Estimated by a model fitted to DFT

{"compound": "film of CoGe(001) (C2/m) on Pt6Si5(001) (P21/m)", "method": "ML-r2SCAN+rVV10", "W_sep [J m-2]": 3.08}
{"compound": "film of Mo5Ge3(110) (I4/mcm) on NiAs(10-10) (P63/mmc)", "method": "ML-r2SCAN+rVV10", "W_sep [J m-2]": 2.81}
{"compound": "film of HfIr3(100) (Pm-3m) on TaO2(100) (P42/mnm)", "method": "ML-r2SCAN+rVV10", "W_sep [J m-2]": 2.92}
{"compound": "film of TiS3(10-1) (P21/m) on ThO2(110) (Fm-3m)", "method": "ML-r2SCAN+rVV10", "W_sep [J m-2]": 0.65}
{"compound": "film of Mo2C(010) (Pbcn) on RuO2(101) (P42/mnm)", "method": "ML-r2SCAN+rVV10", "W_sep [J m-2]": 3.88}
{"compound": "Fd-3m NdMg2(100) on Pm-3m AuZn(100)", "method": "ML-r2SCAN+rVV10", "W_sep [J m-2]": 2.67}
{"compound": "Zn(0001) on V-ended VB2(0001) (aluminium diboride structure)", "method": "ML-r2SCAN+rVV10", "remark": "this method has passed no lab check, and failed one on pairs that react", "W_sep [J m-2]": 3.52}
{"compound": "film of Fe(110) (Im-3m) on BaNb4O6(100) (P4/mmm)", "method": "ML-r2SCAN+rVV10", "W_sep [J m-2]": 3.49}